Machine-learning estimates, not calculations

ML-predicted r²SCAN+rVV10 gives the cubic FeRh (100)/trigonal SrZn2As2 (10-11) interface (remark: this method failed a lab check: work of separation) a work of separation of 1.78 J/m².

ML-predicted r²SCAN+rVV10 gives the tetragonal AgAlSe2 (101)/cubic ZnTe (100) interface a work of separation of 0.58 J/m².

ML-predicted r²SCAN+rVV10 gives the hexagonal NbAu2 (10-11)/rhombohedral RbHoO2 (10-11) interface (remark: this method failed a lab check: work of separation) a work of separation of 1.17 J/m².

ML-predicted r²SCAN+rVV10 gives Im-3m W(110) on Cmcm FeAl6(001) a work of separation of 4.42 J/m².

ML-predicted r²SCAN+rVV10 predicts that the tetragonal Ir3Si (001)/tetragonal Ca4Sb2O (001) interface (remark: this method failed a lab check: work of separation) has a work of separation of 2.18 J/m².

ML-predicted r²SCAN+rVV10 predicts that the orthorhombic LaLuO3 (001)/cubic BaF2 (110) interface has a work of separation of 0.96 J/m².

ML-predicted r²SCAN+rVV10 predicts that the tetragonal WB (001)/tetragonal TiAlN2 (001) [rock salt (100)] interface has a work of separation of 2.83 J/m².

ML-predicted r²SCAN+rVV10 predicts that the tetragonal MoO2 (001)/rhombohedral CdCN2 (01-12) interface (remark: this method failed a lab check: work of separation) has a work of separation of 1.21 J/m².

ML-predicted r²SCAN+rVV10 gives Pm-3m PrMg(111) on Pm-3m PbTiO3(100) (remark: this method failed a lab check: work of separation) a work of separation of 2.52 J/m².

ML-predicted r²SCAN+rVV10 predicts that Pm-3m LaPd3(100) on Fd-3m Si(100) (remark: this method failed a lab check: work of separation) has a work of separation of 3.49 J/m².

ML-predicted r²SCAN+rVV10 predicts that P4/nmm InBi(001) on Fddd TiGe2(111) has a work of separation of 0.69 J/m².

ML-predicted r²SCAN+rVV10 gives Fm-3m NbN(100) on Pnnm CuSe2(101) a work of separation of 1.66 J/m².

ML-predicted r²SCAN+rVV10 predicts that Pm-3m Pd3Sn(110) on R-3m Sr2NBr(0001) (remark: this method failed a lab check: work of separation) has a work of separation of 0.66 J/m².

ML-predicted r²SCAN+rVV10 gives the tetragonal BaCu2O2 (001)/cubic CdS (110) interface a work of separation of 1.03 J/m².

ML-predicted r²SCAN+rVV10 predicts that the cubic VH2 (111)/rhombohedral Ba3As2O8 (0001) interface (remark: this method failed a lab check: work of separation) has a work of separation of 0.38 J/m².

ML-predicted r²SCAN+rVV10 predicts that the B2 SmRh (110)/cubic NiMnSb (110) interface has a work of separation of 2.63 J/m².

ML-predicted r²SCAN+rVV10 gives the orthorhombic Ca2SiO4 (100)/orthorhombic FeP2 (010) interface a work of separation of 0.78 J/m².

ML-predicted r²SCAN+rVV10 predicts that Nb (110) in contact with NaF (001) (remark: this method failed a lab check: a work of adhesion's change between two substrates) has a work of separation of 0.45 J/m².

ML-predicted r²SCAN+rVV10 gives I4/mmm TiAl3(001) on P6322 BaAl2O4(0001) (remark: this method failed a lab check: work of separation) a work of separation of 1.58 J/m².

ML-predicted r²SCAN+rVV10 predicts that the body-centered cubic Ag3PO4 (100)/orthorhombic SrHfO3 (101) interface has a work of separation of 1.64 J/m².

ML-predicted r²SCAN+rVV10 gives Pbcn MgTe2O5(001) on Fd-3m Lu2Sn2O7(110) a work of separation of 0.76 J/m².

ML-predicted r²SCAN+rVV10 gives P63/mmc Ru(0001) on Pmc21 InGaN2(010) [wurtzite (10-10)] (remark: this method failed a lab check: work of separation) a work of separation of 2.59 J/m².

ML-predicted r²SCAN+rVV10 predicts that Fm-3m La(111) on P6222 TaGe2(0001) has a work of separation of 2.8 J/m².

ML-predicted r²SCAN+rVV10 predicts that I4/mcm Zr2Ni(101) on I4/mmm Gd2BiO2(103) has a work of separation of 2.46 J/m².